Estimates from a network trained on simulations for materials that may not exist (not simulated directly):

ML-r²SCAN run on ordered BaGe0.5Si1.5O5 (P21) finished: directionally averaged lattice thermal conductivity κ_l at 300 K for a monoisotopic composition (Peierls–Boltzmann equation, r2SCAN) = 1.40 W/m·K
ML-r²SCAN run on SeMnGa4S8 (P-4), at 300 K finished: phonon thermal conductivity of the isotopically pure crystal = 6.6 W/m·K
ML-r²SCAN run on Br2 Eu7 F12 (P-6), calculated at 300 K finished: phonon thermal conductivity of the isotopically pure crystal = 1.45 W/m·K
ML-r²SCAN run on Bi3 O21 Sc1 Si6 Y2 (C2), calculated at 300 K finished: phonon thermal conductivity of the isotopically pure crystal = 2.23 W/m·K
ML-r2SCAN+rVV10 run on As2 Mn2 Sr1 (P-3m1), calculated at 300 K finished: phonon thermal conductivity of the isotopically pure crystal = 7.8 W/m·K
ML-r²SCAN run on Be8 P14 Si5 Sr3 (C2/c) finished: directionally averaged lattice thermal conductivity κ_l at 300 K for a monoisotopic composition (Peierls–Boltzmann equation, r2SCAN) = 5.5 W/m·K
ML-r²SCAN run on K2 Pd1 S12 Si5 (P4/n) finished: directionally averaged lattice thermal conductivity κ_l at 300 K for a monoisotopic composition (Peierls–Boltzmann equation, r2SCAN) = 0.92 W/m·K
ML-r2SCAN+rVV10 run on Cu(TaO3)2 (P-1), at 300 K finished: phonon thermal conductivity of the isotopically pure crystal = 10.5 W/m·K
ML-r²SCAN run on Ba9 O20 Sr3 Ti1 (C2/c), calculated at 300 K finished: phonon thermal conductivity of the isotopically pure crystal = 1.28 W/m·K
ML-r²SCAN run on Ca1 Cd2 P2 (P-3m1), calculated at 300 K finished: phonon thermal conductivity of the isotopically pure crystal = 3.4 W/m·K
ML-r2SCAN+rVV10 run on Al2 As1 Ge1 K1 (P63mc) finished: directionally averaged lattice thermal conductivity κ_l at 300 K for a monoisotopic composition (Peierls–Boltzmann equation, r2SCAN) = 7.1 W/m·K
ML-r²SCAN run on K4 O9 Rb2 Ti3 (P-1), calculated at 300 K finished: phonon thermal conductivity of the isotopically pure crystal = 0.83 W/m·K